Surrogate-model predictions

ML-estimated r²SCAN gives interstitial Co diffusion in α-quartz GeO2 (q=0) a migration barrier of 0.24 eV.